Machine-learning estimates, not calculations

ZrTe3(001)/tetragonal YSi2(101) | ML-predicted r2SCAN+rVV10 | work of separation W_sep 0.99 J m-2
Sn(110)/NbRuSb(110) | ML-predicted r2SCAN+rVV10 (remark: this method failed a lab check: work of separation) | work of separation W_sep 2.18 J m-2
InSb(111)A/BaCO3(100) | ML-predicted r2SCAN+rVV10 | work of separation W_sep 0.45 J m-2
Ca(110)/NbAs2(001) | ML-predicted r2SCAN+rVV10 | work of separation W_sep 3.36 J m-2
Pm-3m LuPd(100) on R-3c LaAlO3(01-12) | ML-predicted r2SCAN+rVV10 (remark: this method failed a lab check: work of separation) | work of separation W_sep 1.67 J m-2
RuSi(110)/ZrOS(110) | ML-predicted r2SCAN+rVV10 | work of separation W_sep 1.42 J m-2
V(110)/Pd(111) | ML-predicted r2SCAN+rVV10 | work of separation W_sep 5.88 J m-2
P63mc InN(10-10) on Pbca ZnAs(001) | ML-predicted r2SCAN+rVV10 | work of separation W_sep 1.78 J m-2
SrIn2O4(001)/SiGe(110) | ML-predicted r2SCAN+rVV10 | work of separation W_sep 1.71 J m-2
GaAs(110)/Bi2Al4O9(010) | ML-predicted r2SCAN+rVV10 | work of separation W_sep 0.5 J m-2
I4/mcm W5Si3(110) on Fm-3m SrTe(100) | ML-predicted r2SCAN+rVV10 (remark: this method failed a lab check: work of separation) | work of separation W_sep 1.08 J m-2
P63mc Ru7B3(0001) on Fm-3m DyH2(111) | ML-predicted r2SCAN+rVV10 | work of separation W_sep 3.49 J m-2
Fm-3m Al(111) on Im-3m Cr(110) | ML-predicted r2SCAN+rVV10 | work of separation W_sep 3.83 J m-2
Ca3SnO(110)/AgAlTe2(101) | ML-predicted r2SCAN+rVV10 | work of separation W_sep 1.19 J m-2
Pt3Ge(112)/Ga2AsP(112) [zincblende (110)] | ML-predicted r2SCAN+rVV10 (remark: this method failed a lab check: work of separation) | work of separation W_sep 2.02 J m-2
Fd-3m YNi2(111) on P42/mnm CoGa3(001) | ML-predicted r2SCAN+rVV10 | work of separation W_sep 3.5 J m-2
I-42d MgSiAs2(110) on I-42d CuGaSe2(110) | ML-predicted r2SCAN+rVV10 | work of separation W_sep 0.62 J m-2
Y2Ti2O7(110)/cubic CuI(110) | ML-predicted r2SCAN+rVV10 | work of separation W_sep 0.36 J m-2
Pd(001) on top of rutile-structured IrO2(101) | ML-predicted r2SCAN+rVV10 (remark: this method has passed no lab check, and failed one on pairs that react) | work of separation W_sep 2.52 J m-2
Na(111)/Mn5Ge3(10-10) | ML-predicted r2SCAN+rVV10 | work of separation W_sep 1.19 J m-2
V3B4(001)/TiO2(100) (P42/mnm) | ML-predicted r2SCAN+rVV10 (remark: this method failed a lab check: work of separation) | work of separation W_sep 2.41 J m-2
Co2MnGe(110)/Ag2F(01-11) | ML-predicted r2SCAN+rVV10 | work of separation W_sep 2.1 J m-2
Cr5B3(101)/NdCd(100) | ML-predicted r2SCAN+rVV10 | work of separation W_sep 3.91 J m-2
Pm-3m BaMoO3(100) on Im-3m Fe(100) | ML-predicted r2SCAN+rVV10 | work of separation W_sep 4 J m-2